# ML estimates

[ML-r²SCAN+rVV10] Ag2SbTe5 (P-1), (010) facet: surface energy = 0.32 J m-2
[ML-DFT (r2SCAN)] MgCu2Ge (Fm-3m), (210) surface: work function φ = 4.04 eV
[ML-r²SCAN with HSE06 band edges] CaIn2O4 (Fd-3m), interstitial H (remark: further charges may be stable): (+/0) donor level above the valence band = 3.52 eV
[ML-r²SCAN+rVV10] RhLaS (F-43m): direction-averaged phonon thermal conductivity of the isotopically pure crystal at 300 K from the Boltzmann transport equation with r2SCAN = 1.85 W m⁻¹ K⁻¹
[ML-DFT (r2SCAN)] glassy Si0.89Ti0.08Sc0.03O1.701N0.189 (remark: a learned potential made the glass): per-atom formation energy = -2.73 eV per atom
[ML-r²SCAN+rVV10] P63/mmc carbon(0001)/Fm-3m scandium nitride (100) (remark: this method failed a lab check): ideal work of separation = 0.44 J m-2
[an ML model of the study of a defect (r²SCAN, against HSE06's band edges)] Cu6Mg3Ge3Se4S8 (Cm), Co on Cu's site (remark: further charges may be stable): formation energy of the defect with the Fermi level at mid-gap, under growth conditions that favour it = 0.60 eV
[ML-r²SCAN+rVV10] Pm-3m cesium chloride (100)/Imma zinc orthostannate (001) [spinel (100)] (remark: this method failed a lab check): ideal work of separation = 0.68 J m-2
[ML-DFT (r2SCAN)] Hf (P6/mmm), dilute Mn solute: solution enthalpy referenced to the pure solute element = 0.48 eV
[ML-r²SCAN with HSE06's shift] glassy Ge35Si23Sb42 (at.%) (remark: a learned potential made the glass; this method failed a lab check): estimated Tauc band gap = 0.38 eV
[ML-DFT (r2SCAN)] Th2BN (R-3m): ħω_p (r²SCAN) = 4.02 eV
[ML-DFT (r2SCAN)] Ga5ScSe3S6 (P21): modulus of rigidity = 18.8 GPa
[ML-DFT (r2SCAN)] Ni3Ca on amorphous SiO2 (remark: a learned potential made the glass; this method failed a lab check): effective work function = 3.20 eV
[ML-r²SCAN with HSE06 band edges] Er3CuSnS7 (P63), P on S's site (remark: further charges may be stable; 4f levels left out): (0/-) acceptor level above the valence band = 0.96 eV
[ML-r²SCAN+rVV10] PbSrTl2Si2Te6 (P-31c): K_0 = 26.1 GPa
[ML-HSE06+SOC] In0.5625Al0.4375As/AlSb on AlSb(001) (remark: this method failed a lab check): conduction-band edge of AlSb above that of In0.5625Al0.4375As = 0.97 eV
[ML-r²SCAN+rVV10 with HSE06 band edges] NaTbZnSe3 (Cmcm), Se vacancy, in the growth that favours it most (remark: further charges may be stable): defect formation energy at mid-gap = 1.91 eV
[ML-DFT (r2SCAN)] largely disordered BeTi/a-ZrO2 gate stack (remark: a learned potential made the glass): rigid work of separation = 4.56 J m-2
[ML-DFT (r2SCAN)] glassy Zr56Al9N35 (at.%) (remark: a learned potential made the glass): mass density ρ_m = 6.10 g/cm3
[ML-hybrid DFT (HSE06)] Ag2HgSiTe3S (Cm), (010) surface, from the bulk band edges: ionization energy = 5.65 eV
[ML-HSE06+SOC] junction between InSb0.0625P0.9375 and Ga0.4375In0.5625As, (001) orientation, at the in-plane lattice constant of GaAs0.0625Sb0.9375 (remark: this method failed a lab check): conduction-band edge of In0.5625Ga0.4375As above that of InP0.9375Sb0.0625 = -0.33 eV
[ML-hybrid DFT (HSE06)] SnInOF5 (P-1): estimated band gap = 4.39 eV
[ML-DFT (r2SCAN)] PdZn2Ba8O12 (Cmc21), (100) facet, from the bulk band edges: ionization energy = 2.88 eV
[ML-HSE06+SOC] junction between Al0.75In0.25Sb and aluminum antimonide, (001) orientation, at the in-plane lattice constant of GaAs0.3125Sb0.6875 (remark: this method failed a lab check): conduction-band edge of AlSb above that of In0.25Al0.75Sb = 0.02 eV